Machine-learning estimates, not calculations

Compound; Symmetry; System; Theory; Remark; Result
tetragonal rutile SnO₂; -; Cd dopant on a Sn site paired with a F dopant on an O site (CdSn–FO); ML-estimated HSE06; shallow levels aren't counted; (1+/0) donor level above the valence band 0.47 eV
corundum (Al₂O₃); -; Ca dopant on an Al site paired with a native O interstitial (Ca_Al–Oᵢ); ML-estimated HSE06; shallow levels aren't counted; (1+/0) donor level above the valence band 0.91 eV
ceria (CeO2); Fm-3m; In on Ce's site next to N on O's site; estimated HSE06; shallow levels aren't counted; (3+/2+) triple donor level above the valence band 1.6 eV
tungstenite (WS₂); P6₃/mmc; B dopant on a W site paired with a W vacancy defect (BW–VW); ML-predicted HSE06; shallow levels aren't counted; (1−/2−) double acceptor level above the valence band 0.72 eV
polar orthorhombic HfO₂; Pca2₁; I dopant on an O site paired with Na in an interstitial position (I_O–Naᵢ); surrogate HSE06; shallow levels aren't counted; (6+/4+) transition level above the valence band 0.27 eV
C; Fd3̄m; Cl at a substitutional site paired with N at a substitutional site (ClC–NC); ML-estimated HSE06; shallow levels aren't counted; (2+/1+) double donor level above the valence band 1.88 eV
wurtzite AlN; P63mc; Mn on Al's site next to Sc on Al's site; surrogate HSE06; shallow levels aren't counted; (0/1−) acceptor level above the valence band 2.34 eV
4H-SiC; -; Co dopant on a C site paired with a P dopant on a C site (CoC–PC); surrogate HSE06; shallow levels aren't counted; (1+/0) donor level above the valence band 1.51 eV
hexagonal La2O3; P-3m1; C on La's site next to Na on La's site; ML-estimated HSE06; shallow levels aren't counted; (5−/7−) transition level above the valence band 4.67 eV
m-ZrO₂; -; F dopant on an O site paired with Cu in an interstitial position (F_O–Cuᵢ); estimated HSE06; shallow levels aren't counted; (1−/2−) double acceptor level above the valence band 5.17 eV
MgO; -; Lu dopant on a Mg site paired with a Se dopant on an O site (LuMg–SeO); estimated HSE06; shallow levels aren't counted; (1+/0) donor level above the valence band 6.25 eV
h-BN; P63/mmc; Fe on B's site next to Fe on B's site; ML-HSE06; shallow levels aren't counted; (1−/2−) double acceptor level above the valence band 4.32 eV
beta-Ga₂O₃; -; Sr dopant on a Ga site paired with N in an interstitial position (Sr_Ga–Nᵢ); estimated HSE06; shallow levels aren't counted; (1−/2−) double acceptor level above the valence band 3.23 eV
tetragonal SnO; -; Ge dopant on a Sn site paired with a Zn dopant on a Sn site (GeSn–ZnSn); ML-HSE06; shallow levels aren't counted; (1−/2−) double acceptor level above the valence band 0.53 eV
alpha-quartz SiO₂; -; Be dopant on a Si site paired with a Sn dopant on a Si site (BeSi–SnSi); ML-estimated HSE06; shallow levels aren't counted; (0/1−) acceptor level above the valence band 2.45 eV
2H-WSe2; P63/mmc; Zr on W's site next to a vacancy of Se; ML-estimated HSE06; shallow levels aren't counted; (0/1−) acceptor level above the valence band 0.17 eV
cubic Sc2O3; Ia-3; Cl on O's site next to F on O's site; estimated HSE06; shallow levels aren't counted; (1+/0) donor level above the valence band 4.94 eV
zircon-type HfSiO₄; -; Re dopant on a Si site paired with a Zn dopant on a Hf site (ReSi–ZnHf); estimated HSE06; shallow levels aren't counted; (2+/1+) double donor level above the valence band 0.14 eV
ZrSiO4; I41/amd; Hf on Zr's site next to interstitial C; surrogate HSE06; shallow levels aren't counted; (0/1−) acceptor level above the valence band 4.51 eV
diamond cubic Si; Fd-3m; interstitial Cr next to interstitial vanadium (V, which isn't a vacancy); ML-HSE06; shallow levels aren't counted; (2+/1+) double donor level above the valence band 0.28 eV
rutile TiO₂; P4₂/mnm; F dopant on an O site paired with a Li dopant on a Ti site (FO–LiTi); ML-predicted HSE06; shallow levels aren't counted; (0/2−) transition level above the valence band 0.84 eV
fluorite CaF₂; -; I dopant on a F site paired with Cr in an interstitial position (I_F–Crᵢ); estimated HSE06; shallow levels aren't counted; (2+/1+) double donor level above the valence band 4.34 eV
beta-Si₃N₄; P6₃/m; Ge dopant on a Si site paired with a P dopant on a Si site (GeSi–PSi); ML-HSE06; shallow levels aren't counted; (1+/1−) transition level above the valence band 3.9 eV
cubic BAs; F-43m; F on As's site next to a vacancy of B; estimated HSE06; shallow levels aren't counted; (1−/2−) double acceptor level above the valence band 1.65 eV